ScNiSi$_{2}$ (No. 63) | ML-r2SCAN | modulus of elasticity in shear 67 GPa
amorphous Si66Al18La16 oxynitride with 62% N | ML-r2SCAN with HSE06's shift (remark: a learned potential made the glass; this method failed a lab check) | predicted band gap energy by the Tauc method 4.57 eV
ZrIrZnAl (No. 216), (110) face | ML-r2SCAN | work function 4.11 eV
Al$_{3}$Co$_{5}$GeC$_{5}$I$_{3}$ (No. 146), (Al_I + I_Al) defect complex, charge: 0 | ML-r2SCAN | antisite pair formation energy (nearby sites) 3.95 eV
ScOCl (No. 62) | ML-r2SCAN | CBM effective mass 2.69 mₑ
Y$_{2}$Hf$_{3}$ (No. 57) | ML-r2SCAN | electron-phonon resistivity at 300 K 148 μΩ·cm
Pr$_{2}$TeO$_{2}$ (No. 164), (0001) face | ML-r2SCAN (remark: 4f levels left out) | ionization energy 4.23 eV
Sn(100)–CaWO$_{4}$(001) interface | ML-r2SCAN+rVV10 with HSE06 band edges | barrier height Φ$_{Bn}$ 1.16 eV